Estimates, from a fitted model

For each compound: ML-estimated low-frequency dielectric constant; ML-estimated volume per atom V₀ [Å³]; ML-estimated E_g [electronvolts]
Sb(FeO2)3 | 17 11.06 1.87
Ho2CN2O2 | 11 13.83 4.73
Pr2Si2S7 | 12 22.9 3.04
RuHgCl6 | 6.9 25.5 1.86
Cm YbCd4Nd3O10 | 20 14.39 3.23
TiNi13Pd2O19 | 11 9.82 2.39
K2As7H5O14 | 7.8 14.18 4.44
HoGaO3 | 14 11.61 5.09
Y5V3Co2O18 | 13 12.53 1.99
Si2B2ZnO8 | 6.1 10.12 7.27
Sm6TmGaO12 | 15 14.99 5.03
KCa3Ga13O23 | 10 13.70 4.77
ZnGaS2 | 9 20.7 2.98
MgSnP2 | 11 24.7 1.92
Zn0.96Co0.04S | 9 19.77 3.49
K3Cr2O4 | 9 16.10 1.96
C2/m As2IO10Pr5 | 15 16.93 3.25
P-3m1 Cd4SrTa4O15 | 43 12.71 4.01
BKO8Se2 | 6.0 14.13 4.90
B0.82In0.18As | 11 15.72 1.56
TiSrHgO4 | 27 13.69 3.26
LiCaNbO4 | 14 12.37 4.74
Cs0.15Rb0.85V3Se2O12 | 19 14.29 2.44
YbTiTaS6 | 44 20.7 0.81
Ca2MgGe2O7 | 13 13.57 5.49
KLi2BSb2O8 | 9 12.10 3.73
BiFeI6 | 8 39.6 1.57
Eu2MnNiO6 | 19 11.06 1.46
P21/c CoMnO6Pr2 | 18 11.63 1.20
Cd2SeO5 | 9 14.18 3.55
Al0.02Ga0.98Sb | 16 28.5 0.74
Sr3LaV3O12 | 11 14.62 3.27